ordered K₂.₅Li₀.₅Be₂PO₆ (Cmc2₁, No. 36) by ML-r2SCAN shifted to the HSE06 gap → index of refraction along c at a wavelength of 589 nm 1.6
Sr-Cu-Au compound SrCuAu₁₁ (C2/m, No. 12) by ML-r2SCAN meta-GGA → estimated band gap in the presence of spin-orbit coupling 0.0 eV
zinc nickel vanadium oxide (Zn₁₅NiV₁₆O₄₈) (P1, No. 1) by ML-r2SCANh → maximum on-site magnetic moment 1.6 μ_B
MgZr₈Zn₉AgPt₂ (C222, No. 21) by ML-r2SCAN meta-GGA → largest principal plasma frequency 2.8 eV